compound & method & remark & formation energy per atom (E$_{form}$) [eV/atom] \\
\hline
Ni$_{0.45}$P$_{0.23}$Ir$_{0.22}$Ta$_{0.1}$ glass & ML-r2SCAN & a learned potential made the glass & -0.36 \\
amorphous Sn24Sb17As59 & ML-r2SCAN+rVV10 & a learned potential made the glass & 0.03 \\
Ta$_{0.66}$Zr$_{0.34}$O$_{2.33}$ glass & ML-r2SCAN+rVV10 & a learned potential made the glass & -3.22 \\
Co$_{0.57}$H$_{0.33}$B$_{0.1}$ glass (density 2.536 g/cm³) & ML-r2SCAN+rVV10 & a learned potential made the glass & 0.29 \\
amorphous Co52Al35Ta13 oxide & ML-r2SCAN+rVV10 & a learned potential made the glass & -2.53 \\
Zn$_{0.39}$Ge$_{0.35}$Si$_{0.26}$O$_{1.61}$ glass & ML-r2SCAN+rVV10 & a learned potential made the glass & -2.04 \\
Ga$_{0.73}$Ge$_{0.12}$P$_{0.08}$Se$_{0.07}$ glass & ML-r2SCAN+rVV10 & a learned potential made the glass & 0.01 \\
Si$_{0.48}$Sr$_{0.36}$W$_{0.16}$O$_{1.8}$ glass & ML-r2SCAN+rVV10 & a learned potential made the glass & -2.99 \\